A fitted model's guesses for real and hypothetical materials:

Nb<sub>3</sub>V<sub>3</sub>Si<sub>2</sub> (space group R32, no. 155) / ML-r2SCAN meta-GGA / modulus of rigidity (G): 81 GPa
ZnS0.125Te0.875/InP on Al0.9375Ga0.0625Sb(001) / ML-HSE06 + spin-orbit coupling (remark: this method failed a lab check) / conduction band step from ZnS<sub>0.125</sub>Te<sub>0.875</sub> to InP: -0.89 eV
Pbcn Mo2C(010) on R-3c InF3(11-20) / ML-r2SCAN+rVV10 (remark: this method failed a lab check) / work per unit area to separate the interface into two free surfaces: 2.26 J/m²
Ca<sub>3</sub>GeTe<sub>4</sub> (space group Pmn2<sub>1</sub>, no. 31), for T = 300 K / ML-r2SCAN+rVV10 / isotopically pure κ<sub>ph</sub>: 1.26 W m⁻¹ K⁻¹
ML InSe contacted by graphite / ML-r2SCAN+rVV10 with HSE06 band edges (remark: this method failed a lab check) / Schottky barrier to the conduction band: 0.45 eV
AgPd<sub>2</sub>AuF<sub>8</sub> (space group P-1, no. 2) / ML-r2SCAN+rVV10 / hole mass: 4.2 m_e
ScBe7Fe35Co2B18 (space group I4/mcm), (001) surface / ML-DFT-LDA / surface energy σ: 3.15 J/m²
Sr<sub>15</sub>Ir<sub>6</sub>Rh<sub>4</sub>Se<sub>15</sub> (space group P4/mcc, no. 124) / ML-r2SCAN meta-GGA / modulus of rigidity (G): 33.7 GPa
Ti<sub>9</sub>Ru<sub>15</sub>Ge<sub>8</sub> (space group Amm2, no. 38) / ML-r2SCAN meta-GGA / ΔH<sub>f</sub>: -0.68 eV atom⁻¹
Zr5Ge3 on ZnO(0001) / ML-r2SCAN with HSE06 band edges (remark: this method failed a lab check) / Schottky barrier to the conduction band: -0.77 eV
CsFe(HPO<sub>4</sub>)Cl<sub>2</sub> (space group C222<sub>1</sub>, no. 20) / ML-r2SCAN+U and HSE06 / total (electronic + ionic) dielectric constant: 7.7
interface between Co (0001) and MgCO<sub>3</sub> (10−14) (calcite structure) / ML-r2SCAN+rVV10 with HSE06 band edges / Schottky barrier to the conduction band: 2.74 eV